Machine-learning estimates, not calculations

Q: What does surrogate HSE06 give for a complex of arsenic at a nitrogen site and a cobalt interstitial in wurtzite GaN (space group P63mc)?
A: The charge-neutral pair binding energy is 0.22 eV.

Q: What does estimated HSE06 give for substitutional magnesium on the silicon sublattice paired with a sodium interstitial in diamond cubic Si (space group Fd-3m)?
A: The binding energy (positive if they attract) (Mg_Si(0) + Na_i(+1) → Mg_Si–Na_i(+1)) is 0.52 eV.

Task: estimate the ML-HSE06 result for a complex of a Sc atom occupying an In site and Sc on the Zn site in crystalline InGaZnO4, with Ga and Zn ordered in rows.
Answer: binding energy (attraction positive) for Sc_In(0) + Sc_Zn(+1) → Sc_In–Sc_Zn(+1) 0.11 eV

Task: estimate the estimated HSE06 result for interstitially diffusing Fe in charge state 0 in ZnO (space group P63mc) (wurtzite).
Answer: long-range migration barrier 0.67 eV

Q: What does ML-predicted HSE06 give for the 1NN complex of Al substituting for Hf with Si substituting for O in monoclinic HfO2 (space group P21/c)?
A: The binding energy for E_F pinned at mid-gap is 3.15 eV.

Q: What does ML-predicted HSE06 give for a single F interstitial as a nearest neighbour of P at a site normally held by O in c-In2O3?
A: The energy gain upon P_O(+5) + F_i(-1) → P_O–F_i(+4) is 1.84 eV.

Task: estimate the estimated HSE06 result for the Na_Al-O_N pair in wurtzite AlN (space group P63mc).
Answer: binding energy for E_F pinned at the conduction band's bottom 1.3 eV

Task: estimate the surrogate HSE06 result for Ti hopping via vacancies in SiC (space group F-43m) (3C, on C's site, paired with a vacancy of C, charge -1).
Answer: activation energy for migration 5.18 eV

Task: estimate the estimated HSE06 result for the 1NN complex of Zn substituting for Si with a single Mn interstitial in β-Si3N4 (remark: shallow levels aren't counted).
Answer: ε(+1/0) above the valence band maximum 1.02 eV

Q: What does ML-predicted r2SCAN give for interstitial Mn, q = +3 in rock-salt MgO?
A: The diffusion barrier is 0.96 eV.

Task: estimate the ML-estimated r2SCAN result for Ni migration by the interstitial mechanism in Y2O3 (space group Ia-3) (bixbyite, charge +1).
Answer: long-range migration barrier 0.93 eV

Task: estimate the ML-HSE06 result for Zn occupying one Ga site and the Nb_In substitutional defect on neighbouring sites in CuAu-I ordered InGaAs2 (an ordered alloy).
Answer: binding energy associated with Nb_In(+2) + Zn_Ga(-1) → Nb_In–Zn_Ga(+1) 0.54 eV